Surrogate-model predictions for real and hypothetical materials (not calculations).

* SrMg3Fe2 [P6/mmm, No. 191]: ML-DFT-r2SCAN incompressibility 44.9 GPa
* La2TiAs [Immm, No. 71], neutral arsenic vacancy defect, As-rich: ML-DFT-r2SCAN E_form 4.33 eV
* RbK3Na2As2 [P3m1], Rb migration by the vacancy mechanism, charge: 2, path: the easiest: ML-r2SCAN+rVV10 on a learned potential's paths migration barrier 0.49 eV
* Pb7CdGa16Te16O16 [C2, No. 5]: ML-DFT-PBEsol incompressibility 37.5 GPa
* film of Fe(110) on CaO(110): ML-r2SCAN+rVV10 (remark: this method failed a lab check) work of separation 1.92 J m-2
* Mg5CdO6(131) [C2/m, No. 12]: ML-DFT-r2SCAN surface energy σ 0.94 J m-2
* α-Ga2O3(0001)/HfRh3 interface: ML-r2SCAN with HSE06 band edges (remark: this method failed a lab check) n-type Schottky barrier 0.55 eV
* AlxGa1−xSb (x = 0.8125)/InAs1−xPx (x = 0.1875) heterostructure, (110) orientation, at the in-plane lattice constant of InP: ML-HSE06 + SOC (remark: this method failed a lab check) conduction-band offset (second layer minus the first layer) -0.74 eV
* P63/mmc CuScO2(11-20) on Fm-3m Rb2Se(110): ML-r2SCAN+rVV10 with HSE06 band edges valence-band offset (film minus the substrate) -0.08 eV
* Y2Ca5Ir3 [Cmc21, No. 36]: ML-DFT-r2SCAN enthalpy of formation -0.44 eV atom⁻¹
* non-crystalline Si0.81Ca0.12Y0.07OxNy (N/(N+O) = 0.59): ML-DFT-r2SCAN (remark: a learned potential made the glass) static dielectric constant 9.0
* SrLaMnAlO6 [P63/mmc, No. 194]: ML-DFT-HSE06 high-frequency dielectric constant ε∞ 4.76
* K3B6O10At [R3m, No. 160]: ML-DFT-r2SCAN static dielectric constant κ 5.77
* In15Ir12PdPt2 [Fm-3m, No. 225], neutral palladium vacancy defect, Pd-rich: ML-DFT-r2SCAN E_form 0.26 eV
* H-terminated diamond(110)/Be2Fe interface: ML-DFT-r2SCAN interfacial energy 1.93 J m-2
* GaN(10-10)/VH2 interface: ML-r2SCAN with HSE06 band edges (remark: this method failed a lab check) n-type Schottky barrier 0.75 eV
* non-crystalline Ga2O3-GeO2-WO3-In2O3 (33.3 mol% Ga2O3, 22.2 mol% WO3 and 5.6 mol% In2O3, balance GeO2): ML-r2SCAN+rVV10 (remark: a learned potential made the glass) mass density 5.12 g/cc
* C3H8O6P2Zn [P21/c]: ML-r2SCAN+rVV10 hole eff. mass 6.7 mₑ
* face-centered cubic rhodium metal, Si in dilute solid solution: ML-DFT-r2SCAN enthalpy of solution from the pure element -1.57 eV
* Pd3Pt2Ag3 [Immm]: ML-DFT-r2SCAN enthalpy of formation -0.04 eV atom⁻¹
* ScAlIn4Ga4N10 [I-4m2, No. 119], selenium-for-nitrogen substitution: ML-r2SCAN with HSE06 band edges (remark: further charges may be stable) (0/-) defect level above the top of the valence band 2.41 eV
* crystalline HfRe on amorphous HfO2 with 4.5 O/nm² between them: ML-DFT-r2SCAN (remark: a learned potential made the glass; this method failed a lab check) WF_eff 3.76 eV
* Si0.5Ge0.5/In0.1875Ga0.8125As0.8125P0.1875 on Ge(110): ML-HSE06 + SOC (remark: this method failed a lab check) conduction-band offset (second layer minus the first layer) 0.06 eV
* Li7AlSb2O10 [P-1, No. 2]: ML-DFT-r2SCAN incompressibility 108 GPa
* amorphous Zn65In20Ag12Zr3 oxide: ML-r2SCAN+rVV10 (remark: a learned potential made the glass) tensile modulus 90 GPa
* Fm-3m GeTe(100) on P63mc AlN(10-10): ML-r2SCAN+rVV10 with HSE06 band edges valence-band offset (film minus the substrate) 3.03 eV
* PaSb [R-3m, No. 166]: ML-DFT-r2SCAN (remark: without LO-TO splitting) highest optical phonon frequency at Γ 143 cm-1
* Ag(C6H6)(BrO4) [Cmcm]: ML-r2SCAN+rVV10 enthalpy of formation -0.34 eV atom⁻¹
* Ba3Y deposited on a-HfO2: ML-DFT-r2SCAN (remark: a learned potential made the glass; this method failed a lab check) WF_eff 3.24 eV
* Pd (palladium) [Fm-3m, No. 225], Cu in dilute solid solution: ML-DFT-r2SCAN enthalpy of solution from the pure element -0.19 eV
* non-crystalline Sb15Se38Te47: ML-DFT-HSE06 (remark: a learned potential made the glass) predicted E_gap (excl. tail states) 1.26 eV
* ZnxCd1−xSe (x = 0.0625)/ZnS1−xTex (x = 0.6875) heterostructure, (001) orientation, at the in-plane lattice constant of ZnS0.3125Te0.6875: ML-HSE06 + SOC (remark: this method failed a lab check) valence-band offset (first layer minus the second layer) -0.58 eV